Estimated by a model fitted to DFT

film of Co₂Al₉(001) on Li(110) / ML-predicted r²SCAN+rVV10 / work of separation 1.89 J/m²
Ga(010) on Nb2O5(100) (B-type pentoxide structure) / ML-predicted r²SCAN+rVV10 (remark: this method failed a lab check: a work of adhesion's change between two substrates) / work of separation 0.74 J/m²
Fm-3m YSb(100) on P63/mmc Hf(0001) / ML-predicted r²SCAN+rVV10 / work of separation 2.17 J/m²
film of CoPt(001) on NiSb(0001) / ML-predicted r²SCAN+rVV10 / work of separation 3.46 J/m²
Pm-3m BaNbO3(110) on R3m InSe(0001) / ML-predicted r²SCAN+rVV10 (remark: this method failed a lab check: work of separation) / work of separation 0.43 J/m²
Im-3m Nb(110) on P6/mmm BaAg5(11-21) / ML-predicted r²SCAN+rVV10 / work of separation 2.34 J/m²
film of AuSn₄(010) on CrSBr(001) / ML-predicted r²SCAN+rVV10 (remark: this method failed a lab check: work of separation) / work of separation 0.23 J/m²
film of Ta₂Ni(110) on Ag₃Sn(001) / ML-predicted r²SCAN+rVV10 / work of separation 3.28 J/m²